Within ML-r²SCAN, Y3Hf2Ge3 (space group P63/mcm) is found to have a bulk elastic modulus of 94 GPa.
monolayer platinum disulfide in contact with magnesium(10-10) was studied in ML-r2SCAN+rVV10, where its unrelaxed work of separation W_sep equals 1.7 J m⁻².
FeHgSn2 (space group Aea2) was studied in ML-r²SCAN, where its estimated electronic band gap equals 0.0 eV.
Within ML-r²SCAN, the ScAl2GaO6(112) surface (space group Pnma) is found to have an ionisation energy of 6.9 eV.
a Ga0.1875In0.8125As/Al0.8125In0.1875As heterostructure, coherently strained to (001)-oriented InAs was studied in ML-HSE06+SOC (remark: this method failed a lab check), where its ΔE_c (In0.1875Al0.8125As relative to In0.8125Ga0.1875As) equals 0.9 eV.
Fd-3m LiGa(111) on P-3m1 MgO2H2(0001) was studied in ML-r2SCAN+rVV10 with HSE06 band edges (remark: this method failed a lab check), where its electron Schottky barrier equals 1.7 eV.
Within ML-r2SCAN+rVV10 with HSE06 band edges, Fm-3m HfO2(110) on Cmcm La3TaO7(110) is found to have a ΔE_v (HfO2 relative to La3TaO7) of -0.4 eV.
Within ML-r2SCAN+rVV10, the (311) surface of Ta2Sn5O13 (space group Fd-3m) is found to have an ionisation energy of 5.3 eV.
SO3 (space group Pnma) was studied in ML-r2SCAN+D4, where its isotropic average of the lattice thermal conductivity tensor at 300 K without isotopic disorder (phonon Boltzmann equation, r2SCAN meta-GGA) equals 3 W/(m K).
NaGa4Br5 (space group I4/m) was studied in ML-r2SCAN+rVV10, where its CBM effective mass equals 0.4 m0.
CaAg2Bi2 (space group Cmcm) was studied in ML-r²SCAN, where its estimated electronic band gap equals 0.0 eV.
Within ML-r2SCAN+rVV10, Cs2MgGeTe4 (space group I-42m) is found to have a formation energy per atom of -0.9 eV atom⁻¹.